1. Ga4AgNi3Y2 in No. 115: ML-r²SCAN ⟨ε2^inter⟩ (800–2500 nm) 37
2. Y3HfAs6Ir2Ru2Pt in P4mm: ML-r²SCAN ⟨ε2^inter⟩ (800–2500 nm) 25
3. GaCuRh2Sc4 in No. 166: ML-r²SCAN ⟨ε2^inter⟩ (800–2500 nm) 27
4. Cr3Mg2AgSe8 in No. 160: ML-r²SCAN ⟨ε2^inter⟩ (800–2500 nm) 8
5. Al5Au2La in No. 71: ML-r²SCAN ⟨ε2^inter⟩ (800–2500 nm) 32
6. Sn4Pt3IrSr2 in No. 115: ML-r²SCAN ⟨ε2^inter⟩ (800–2500 nm) 38
7. Ni3Cu2Co3 in No. 123: ML-r²SCAN ⟨ε2^inter⟩ (800–2500 nm) 42
8. NbTa3N4 in No. 187: ML-r²SCAN ⟨ε2^inter⟩ (800–2500 nm) 11
9. Hf8Tc3MoRu4 in P4/mmm: ML-r²SCAN ⟨ε2^inter⟩ (800–2500 nm) 21
10. SrScV4Au4 in Amm2: ML-r²SCAN ⟨ε2^inter⟩ (800–2500 nm) 32
11. Rh6MgSi4 in No. 187: ML-r²SCAN ⟨ε2^inter⟩ (800–2500 nm) 33
12. La2Bi8S in Pnnm: ML-r2SCAN+rVV10 ⟨ε2^inter⟩ (800–2500 nm) 47
13. TiHf2Se2 in No. 12: ML-r2SCAN+rVV10 ⟨ε2^inter⟩ (800–2500 nm) 23
14. MnLa2O2 in No. 139: ML-r²SCAN ⟨ε2^inter⟩ (800–2500 nm) 10
15. Ba4SrCa2 in R-3m: ML-r²SCAN ⟨ε2^inter⟩ (800–2500 nm) 29
16. Mg6Ir4Ba in No. 121: ML-r²SCAN ⟨ε2^inter⟩ (800–2500 nm) 34
17. CoPd6Ga in P4/mmm: ML-r²SCAN ⟨ε2^inter⟩ (800–2500 nm) 49
18. Ir4Ca2GeAs3 in No. 115: ML-r²SCAN ⟨ε2^inter⟩ (800–2500 nm) 35
19. YNbMn2 in I-42m: ML-r²SCAN ⟨ε2^inter⟩ (800–2500 nm) 38
20. Ag2VCa2 in No. 12: ML-r²SCAN ⟨ε2^inter⟩ (800–2500 nm) 34
21. Pt9Ni2Al27Y2 in No. 12: ML-r²SCAN ⟨ε2^inter⟩ (800–2500 nm) 37
22. Co4Ca3Ge in No. 166: ML-r²SCAN ⟨ε2^inter⟩ (800–2500 nm) 23
23. MoPd7 in No. 225: ML-r²SCAN ⟨ε2^inter⟩ (800–2500 nm) 81
24. Ir2RhMg in No. 74: ML-r²SCAN ⟨ε2^inter⟩ (800–2500 nm) 64
25. V2Ni5Ir2 in P-1: ML-r²SCAN ⟨ε2^inter⟩ (800–2500 nm) 70
26. Pt10Mo27Cu6Y9 in No. 42: ML-r²SCAN ⟨ε2^inter⟩ (800–2500 nm) 56
27. Ag3Co8Al9Ba4 in No. 10: ML-r²SCAN ⟨ε2^inter⟩ (800–2500 nm) 31
28. Si4Nb5Ni in No. 123: ML-r²SCAN ⟨ε2^inter⟩ (800–2500 nm) 48
29. Zn3Pd4Ti in No. 51: ML-r²SCAN ⟨ε2^inter⟩ (800–2500 nm) 42
30. Mg2P in No. 71: ML-r²SCAN ⟨ε2^inter⟩ (800–2500 nm) 3
31. SmB2C2 in No. 127: ML-r²SCAN ⟨ε2^inter⟩ (800–2500 nm) 7
32. Zn4Cu4Ga in No. 139: ML-r²SCAN ⟨ε2^inter⟩ (800–2500 nm) 20